These calculated values have been blurred a little, so none is exact

At the approximate HSE06 level, the Mg_Ga substitutional defect immediately neighbouring the In_Ga substitutional defect in β-Ga2O3 shows a location of ε(+1/0) above the valence band edge of 0.79 eV.
According to approximate HSE06, Be vacancy in wurtzite BeO [P63mc] has a transition level above valence band (+1/0) of 0.52 eV.